{"formula": "KAsF6", "sg": "R-3m", "case": "O dopant on a F site", "xc": "ML-HSE06", "remark": "further charges may be stable", "acceptor ionization energy (0/-1) [eV]": 4.78}
{"formula": "RbKMoS4", "sg": "P2_1/m", "case": "S vacancy", "xc": "ML-r2SCAN+rVV10 with HSE06 band edges", "remark": "further charges may be stable", "acceptor ionization energy (0/-1) [eV]": 2.62}
{"formula": "CdZn3Se4", "sg": "P-43m", "case": "Ge dopant on a Zn site", "xc": "ML-r2SCAN with HSE06 band edges", "remark": "further charges may be stable", "acceptor ionization energy (0/-1) [eV]": 2.36}
{"formula": "Ba2MgAs2", "sg": "Cmc2_1", "case": "Au dopant on a Mg site", "xc": "ML-DD-RSH-CAM", "remark": "further charges may be stable", "acceptor ionization energy (0/-1) [eV]": 0.57}
{"formula": "Ag7HgZrNb7O24", "sg": "R3", "case": "Nb on Ag's site", "xc": "ML-r2SCAN with HSE06 band edges", "remark": "further charges may be stable", "acceptor ionization energy (0/-1) [eV]": 2.98}
{"formula": "CaZn3O4", "sg": "Cm", "case": "N dopant on an O site", "xc": "ML-HSE06", "remark": "further charges may be stable", "acceptor ionization energy (0/-1) [eV]": 1.66}
{"formula": "GaSe", "sg": "P6_3/mmc", "case": "F dopant on a Se site", "xc": "ML-DD-RSH-CAM", "remark": "further charges may be stable", "acceptor ionization energy (0/-1) [eV]": 1.14}
{"formula": "LaAc7O12", "sg": "C2/c", "case": "La-on-Ac antisite defect", "xc": "ML-r2SCAN with HSE06 band edges", "remark": "further charges may be stable", "acceptor ionization energy (0/-1) [eV]": 4.61}
{"formula": "Ba6SrZr(BO3)6", "sg": "R-3", "case": "Li dopant on a Sr site", "xc": "ML-r2SCAN with HSE06 band edges", "remark": "further charges may be stable", "acceptor ionization energy (0/-1) [eV]": 1.48}
{"formula": "Cu2ZnGeTe4", "sg": "I-42m", "case": "Te vacancy", "xc": "ML-HSE06", "remark": "further charges may be stable", "acceptor ionization energy (0/-1) [eV]": 0.43}
{"formula": "CuBiS2", "sg": "C2/c", "case": "Bi-on-Cu antisite defect", "xc": "ML-HSE06", "remark": "further charges may be stable", "acceptor ionization energy (0/-1) [eV]": 1.37}
{"formula": "fergusonite HoTaO4", "sg": "C2/c", "case": "Zr dopant on a Ho site", "xc": "ML-HSE06", "remark": "further charges may be stable; 4f levels left out", "acceptor ionization energy (0/-1) [eV]": 5.44}
{"formula": "chalcopyrite GaAlP2", "case": "Ge dopant on a Ga site", "xc": "ML-HSE06", "remark": "further charges may be stable", "acceptor ionization energy (0/-1) [eV]": 2.27}
{"formula": "Nd10S19", "sg": "P42/n", "case": "Nd on S's site", "xc": "ML-r2SCAN+rVV10 with HSE06 band edges", "remark": "further charges may be stable; 4f levels left out", "acceptor ionization energy (0/-1) [eV]": 1.27}
{"formula": "Mn3Fe6Se10", "sg": "R-3", "case": "F dopant on a Se site", "xc": "ML-HSE06", "remark": "further charges may be stable", "acceptor ionization energy (0/-1) [eV]": 1.14}
{"formula": "Sn3ZrO8", "sg": "I-42m", "case": "Li dopant on a Sn site", "xc": "ML-HSE06", "remark": "further charges may be stable", "acceptor ionization energy (0/-1) [eV]": 1.38}
{"formula": "Mg2PN3", "sg": "Cmc2_1", "case": "Co dopant on a Mg site", "xc": "ML-r2SCAN with HSE06 band edges", "remark": "further charges may be stable", "acceptor ionization energy (0/-1) [eV]": 3.59}
{"formula": "Na3Ag3W2O6F6", "sg": "R-3", "case": "S dopant on a F site", "xc": "ML-HSE06", "remark": "further charges may be stable", "acceptor ionization energy (0/-1) [eV]": 1.50}
{"formula": "CsHf2N3", "sg": "P-3m1", "case": "C on N's site", "xc": "ML-r2SCAN with HSE06 band edges", "remark": "further charges may be stable", "acceptor ionization energy (0/-1) [eV]": 0.71}
{"formula": "MgPt3O6", "sg": "Cmmm", "case": "Pt vacancy", "xc": "ML-HSE06", "remark": "further charges may be stable", "acceptor ionization energy (0/-1) [eV]": 0.01}
{"formula": "Sr6Pd5O15", "sg": "C2", "case": "H at an interstitial site", "xc": "ML-DD-RSH-CAM", "remark": "further charges may be stable", "acceptor ionization energy (0/-1) [eV]": 2.62}
{"formula": "BS", "sg": "R-3m", "case": "F on S's site", "xc": "ML-DD-RSH-CAM", "remark": "further charges may be stable", "acceptor ionization energy (0/-1) [eV]": 2.30}
{"formula": "ZnAl2CN4", "sg": "I-42m", "case": "Li dopant on a Zn site", "xc": "ML-r2SCAN with HSE06 band edges", "remark": "further charges may be stable", "acceptor ionization energy (0/-1) [eV]": 1.08}
{"formula": "YScO3", "sg": "Ibca", "case": "interstitial Sc", "xc": "ML-r2SCAN with HSE06 band edges", "remark": "further charges may be stable", "acceptor ionization energy (0/-1) [eV]": 5.02}
{"formula": "Ca3AlAs3", "sg": "P6_3/m", "case": "Mg dopant on an Al site", "xc": "ML-r2SCAN with HSE06 band edges", "remark": "further charges may be stable", "acceptor ionization energy (0/-1) [eV]": 0.14}
{"formula": "ScF3", "sg": "Pm-3m", "case": "Mg on Sc's site", "xc": "ML-HSE06", "remark": "further charges may be stable", "acceptor ionization energy (0/-1) [eV]": 1.31}
{"formula": "MgHgCa2Se4", "sg": "I-42m", "case": "Li dopant on a Mg site", "xc": "ML-HSE06", "remark": "further charges may be stable", "acceptor ionization energy (0/-1) [eV]": 0.52}
{"formula": "CuZn3InS5", "sg": "P1", "case": "V on Zn's site", "xc": "ML-r2SCAN with HSE06 band edges", "remark": "further charges may be stable", "acceptor ionization energy (0/-1) [eV]": 2.52}
{"formula": "AsSiTe3", "sg": "R-3", "case": "N dopant on a Te site", "xc": "ML-r2SCAN+rVV10 with HSE06 band edges", "remark": "further charges may be stable", "acceptor ionization energy (0/-1) [eV]": 0.00}
{"formula": "Sr5Al2In2Sb4P4", "sg": "P-1", "case": "interstitial P", "xc": "ML-HSE06", "remark": "further charges may be stable", "acceptor ionization energy (0/-1) [eV]": 0.42}
{"formula": "Sr7Hf(BO3)6", "sg": "R-3", "case": "F dopant on an O site", "xc": "ML-HSE06", "remark": "further charges may be stable", "acceptor ionization energy (0/-1) [eV]": 5.09}
{"formula": "icosahedral boron arsenide (B6As)", "case": "S dopant on an As site", "xc": "ML-r2SCAN with HSE06 band edges", "remark": "further charges may be stable", "acceptor ionization energy (0/-1) [eV]": 3.08}